Surrogate-model predictions

compound; space group; case; theory; remark; transition level above valence band (-1/-2) [eV]
monoclinic HfO2; No. 14; Sc_Hf–Co_i complex; surrogate DFT-HSE06; shallow levels aren't counted; 5.3